Estimates for ideal, clean interfaces

We ran estimated r²SCAN+rVV10 on arsenic trisulfide (010) [P2₁/c]/barium titanate (100) [P4mm] and found that its interface separation energy is 0.48 J m⁻².
When platinum diselenide (0001) [P3̄m1]/sodium (111) [Im3̄m] is calculated with estimated r²SCAN+rVV10, the interface separation energy is 1 J m⁻².
When molybdenum ditelluride (001) [P2₁/m]/magnesium fluoride (101) [P4₂/mnm] is calculated with estimated r²SCAN+rVV10 (remark: this method failed a lab check: work of separation), the interface separation energy is 0.22 J m⁻².
We ran estimated r²SCAN+rVV10 on YPt₃ (111) [Pm3̄m]/lanthanum oxyfluoride (001) [P4/nmm] (remark: this method failed a lab check: work of separation) and found that its interface separation energy is 1.12 J m⁻².
We ran estimated r²SCAN+rVV10 on molybdenum disilicide (101) [I4/mmm]/AgIn₅Se₈ (001) [P4̄2m] (remark: this method failed a lab check: work of separation) and found that its interface separation energy is 0.71 J m⁻².
When NbIr₃ (111) [Pm3̄m]/TmAu (111) [Pm3̄m] is calculated with estimated r²SCAN+rVV10, the interface separation energy is 3.57 J m⁻².
When niobium-tin (111) [Pm3̄n]/nickel bromide (0001) [R3̄m] is calculated with estimated r²SCAN+rVV10 (remark: this method failed a lab check: work of separation), the interface separation energy is 0.59 J m⁻².
When Fdd2 Y3Ge5(010) on P-6m2 TaN(10-10) is calculated with estimated r²SCAN+rVV10, the interface separation energy is 1.53 J m⁻².
We ran estimated r²SCAN+rVV10 on In₆WO₁₂ (0001) [R3̄]/SrMg₂Sb₂ (0001) [P3̄m1] and found that its interface separation energy is 0.98 J m⁻².
When Ti₅Al₂C₃ (0001) [R3̄m]/holmium (101̄1) [P6₃/mmc] is calculated with estimated r²SCAN+rVV10, the interface separation energy is 2.92 J m⁻².
When ruthenium (0001) [P6₃/mmc]/V₃S (100) [I4̄2m] is calculated with estimated r²SCAN+rVV10, the interface separation energy is 4.28 J m⁻².
When Y₅Ge₃ (101̄0) [P6₃/mcm]/TaNi₂ (001) [I4/mmm] is calculated with estimated r²SCAN+rVV10, the interface separation energy is 3.58 J m⁻².
We ran estimated r²SCAN+rVV10 on Fd-3m LaRu2(111) on Pm-3m ScPd3(100) and found that its interface separation energy is 2.95 J m⁻².
When iron platinum (001) [P4/mmm]/nickel monosilicide (001) [Pnma] is calculated with estimated r²SCAN+rVV10, the interface separation energy is 4.56 J m⁻².
We ran estimated r²SCAN+rVV10 on P63/mmc CuS(0001) on Pnma SrRuO3(100) and found that its interface separation energy is 1.54 J m⁻².
We ran estimated r²SCAN+rVV10 on Ni₃Sn₄ (100) [C2/m]/bismuth (011̄2) [R3̄m] and found that its interface separation energy is 1.64 J m⁻².